In what follows, the ML-estimated highest zone-center phonon frequency of KNiH3 is taken as 970 cm⁻¹. The ML-estimated maximum zone-centre phonon frequency of Bi0.7Sb0.3 equals 15 meV.